These calculated values have been blurred a little, so none is exact

α-Al2O3 (R-3c), Cu_i interstitial beside a La_Al substitution by approximate HSE06 (remark: the host may rearrange around La_Al–Cu_i(-1)) -> energy of the +1/-1 transition below the conduction band bottom 1.51 eV
monoclinic HfO2, Y_Hf substitutional defect and the Nb-on-Hf substitution on neighbouring sites by approximate HSE06 -> -1/-2 level relative to the VBM 5.4 eV